Rough figures, taken from calculations and perturbed at random.

For the pairing energy (> 0 is attractive) for neutral defects of selenium-site chlorine adjacent to selenium-site oxygen in 2H-WSe2 (P63/mmc), approximate hybrid DFT (HSE06) yields -0.22 eV.
For a system consisting of AlP(110) [F-43m] covered by LaAlO3(10-14) [R-3c], the approximate r²SCAN+rVV10 with HSE06 band edges ΔE_v (film relative to the substrate) is -2.80 eV.
As for 1L arsenene/ZrN(100) (remark: the sheet didn't stay whole), the work per unit area to rigidly separate the interface with approximate r²SCAN+rVV10 comes out at 1.8 J m-2.
The table lists the approximate DFT (r2SCAN) E_seg,min for potassium in silver at 550 K as -1.22 eV.
The interface segregation energy with respect to a bulk-like site in Si0.5Ge0.5 obtained with approximate hybrid DFT (HSE06) for interstitial Li at the Si0.5Ge0.5/Si(001) interface (impurity sheet density 1.69×10¹⁴ cm⁻²) (remark: the alloy is an ordered stand-in) is about 0.0 eV.
Method: approximate DFT (r2SCAN); property: E_seg,min; structure: barium in iridium at 750 K; value: about -3.82 eV.
